compound	symmetry	case	method	result
ZnPdF$_{6}$(0001)/Sc$_{2}$O$_{3}$(110) stack	-	-	ML-r2SCAN+rVV10 with HSE06 band edges	valence offset (film less substrate) -1.95 eV
Fe$_{4}$Rh	I4/m	(310)-oriented surface	ML-r²SCAN	surface energy 2.48 J/m2
MgNi6Ga5	Cmmm	neutral Ni vacancy, Ni-rich	ML-r²SCAN	defect formation energy 0.34 eV
LaAg$_{8}$Al$_{4}$	I4/mmm	-	ML-r²SCAN	plasma frequency 4.47 eV